Learned estimates of DFT results for materials that may not exist

(010)-oriented Si3As2Se3 surface (P1, triclinic), from the bulk band edges by ML-HSE06 -> ionization potential (IP) 5.92 eV
Ge3Sb4O12 (I-43d, cubic) by ML-HSE06 -> estimated energy band gap 4.89 eV
ZnTe/GaSb0.375As0.625 heterojunction grown on GaSb(001) by ML-HSE06 with spin–orbit coupling (remark: this method failed a lab check) -> conduction band discontinuity ΔEc (positive if higher in GaAs0.625Sb0.375) -1.15 eV
Ga0.1875Al0.8125P/Ge heterojunction grown on GaAs0.625P0.375(001) by ML-HSE06 with spin–orbit coupling (remark: this method failed a lab check) -> valence band discontinuity ΔEv (positive if higher in Al0.8125Ga0.1875P) -1.59 eV
(010)-oriented Cu5Zn2 surface (Ibam, orthorhombic) by ML-r2SCAN -> WF 4.58 eV
Cr(110) on a β-YF3-type YF3(010) substrate by ML-r2SCAN+rVV10 with HSE06 band edges -> electron barrier height 3.38 eV
Ca4AcIr (I4/m, tetragonal) by ML-r2SCAN -> modulus of rigidity 13.2 GPa
KCuS2 (Cccm, orthorhombic) by ML-r2SCAN -> bulk modulus 24.9 GPa
(21-30)-oriented LaIr2Au3 surface (P6/mmm, hexagonal) by ML-r2SCAN -> γ_surf 1.33 J m⁻²
AgTeO3 (Pm-3m, cubic), neutral oxygen monovacancy (V_{O}), O-rich by ML-r2SCAN -> formation enthalpy 0.55 eV
hexagonal Ho(10-10) on tetragonal Mo5Ge3(110) by ML-r2SCAN+rVV10 (remark: this method failed a lab check) -> ideal work of separation (W_sep) 3.42 J m⁻²
BaCrHfO6 (P2_1/m, monoclinic) by ML-r2SCAN (remark: without LO-TO splitting) -> ω_max(Γ) 939 1/cm